Within ML-r2SCAN meta-GGA, Y$_{15}$Sc$_{3}$Al$_{8}$Ga$_{4}$ (space group P4/mmm, No. 123) is found to have a lightness (L*) of 80.
Sr3InP (space group C2/m) was studied in ML-r2SCAN meta-GGA, where its volume-normalized absorption cross section of a small nanosphere in water (400–700 nm) equals 23 μm²/μm³.